Rough figures, taken from calculations and perturbed at random.

Evaluating the lowest obtained energy ΔE_min at 4.44 Å defect spacing and charge +2, measured from the closest-pair configuration for a Cl–Cl defect pair (Cl_S–Cl_S) in tungstenite (tungsten disulphide) (P63/mmc, hexagonal) (remark: Cl_S–Cl_S(+2) has its parts in two layers) with approximate DFT-r2SCAN gives 0.4 eV.
For the lowest obtained energy ΔE_min at 3.56 Å defect spacing and charge -1, measured from the closest-pair configuration for As on C's site next to Be on C's site in C (Fd-3m), the approximate DFT-r2SCAN value is 0.7 eV.
The lowest obtained energy ΔE_min at 3.21 Å defect spacing and charge -2, measured from the closest-pair configuration for B on Si's site next to C on N's site in Si2N2O (Cmc21) (remark: B_Si–C_N can rearrange into a lower defect), according to approximate DFT-r2SCAN, is about -0.5 eV.
The approximate DFT-r2SCAN functional places the lowest obtained energy ΔE_min at 5.39 Å defect spacing and charge -3, measured from the closest-pair configuration for Na on Zn's site next to a vacancy of Zn in zinc-blende ZnS (F-43m) (remark: Na_Zn–v_Zn can rearrange into a lower defect) at about -0.2 eV.
Modelling Bi on Si's site next to Sn on Si's site in diamond cubic Si (Fd-3m) with approximate DFT-r2SCAN, one finds that the lowest obtained energy ΔE_min at 5.45 Å defect spacing and charge +1, measured from the closest-pair configuration is about -0.1 eV.
Using approximate DFT-r2SCAN, we find that the lowest obtained energy ΔE_min at 3.85 Å defect spacing and charge +1, measured from the closest-pair configuration for a Ga–Ti defect pair (Ga_Al–Ti_Al) in alpha-aluminum oxide (R-3c, rhombohedral) is about 0.06 eV.
